Neural-network predictions for known or invented materials (not simulated directly)

Q: What does ML-r2SCAN give for a pair of Rh_Sn and Sn_Rh antisite defects in trigonal Mg$_{2}$ZrSnRh$_{3}$ (P3m1) (charge: 0)?
A: The energy required to interchange two atoms on nearby lattice sites is 1.9 eV.

Q: What does ML-r2SCAN give for Sr2Cu4GeSb3 (P-4m2)?
A: The incompressibility is 69 GPa.

Task: estimate the ML-r2SCAN result for W$_{39}$B$_{29}$Cu$_{19}$Si$_{13}$ glass (remark: a learned potential made the glass).
Answer: formation energy 0.1 eV per atom

Q: What does ML-r2SCAN give for manganese dissolved at low concentration in hexagonal Re (P6$_{3}$/mmc)?
A: The E$_{sol}$ relative to the pure solute element is 0.2 eV.

Q: What does ML-G0W0 with spin-orbit coupling give for CsHgF3 (R-3)?
A: The estimated bandgap is 4.8 eV.

Q: What does ML-r2SCAN give for monoclinic Y$_{3}$Co$_{2}$Cu$_{2}$Hg$_{5}$Pd$_{3}$ (Pm)?
A: The modulus of rigidity is 30 GPa.

Q: What does ML-r2SCAN give for crystalline Hf3V on amorphous HfSiO4 (remark: a learned potential made the glass)?
A: The unrelaxed interfacial separation energy per unit area is 3.3 J/m².

Q: What does ML-r2SCAN give for the (001) surface of BaNb4O6 (P4/mmm)?
A: The surface energy is 1.1 J/m².